The following values are all machine-learning estimates of the named functional's results, rather than calculations or measurements. Some random noise has been added.

This section concerns one vanadium atom in an interstitial position at the Si(001) face beneath a layer of PtGe2 (CaCl2 type) (remark: an idealized interface), whose dopant segregation energy (best interface site relative to the semiconductor interior, negative if the interface is preferred) in ML-predicted r2SCAN is -1.4 eV.
Q: What is the ML-predicted r2SCAN bulk-to-interface segregation energy for the V2B3/Si(001) heterointerface hosting a substitutional B atom (remark: an idealized interface)? A: -1.3 eV.
For one Mo atom in an interstitial position at an interface site in the TaNi2 (relaxed from COD 1522278)/Si(111) stack (remark: an idealized interface), the ML-predicted r2SCAN best-site segregation energy (interface minus semiconductor interior) is -2.9 eV.
The ML-predicted r2SCAN result for the segregation energy (minimum dopant energy over interface sites minus its energy within the semiconductor) of the Bi-on-Si substitution at an interface site in the V3Pd/Si(111) stack (remark: an idealized interface) is -2.0 eV.
If you need the segregation energy (best interface site versus semiconductor bulk, negative values favour pile-up) for P occupying one Si site at the interface of ScSb on Si(001) (remark: an idealized interface), ML-predicted r2SCAN gives about -0.7 eV.
